ML estimates for possibly hypothetical materials (not simulated directly):

KRbPtO2 [C222, #21] / ML-r2SCAN / ⟨ω_ph⟩: 227 1/cm
K3Li2Tl3Mo4O16 [P-1, #2] / ML-r2SCAN / ⟨ω_ph⟩: 317 1/cm
Cd3Ga2S6 [R3, #146] / ML-r2SCAN / ⟨ω_ph⟩: 196 1/cm
BaRhP [P2_13, #198] / ML-r2SCAN / ⟨ω_ph⟩: 172 1/cm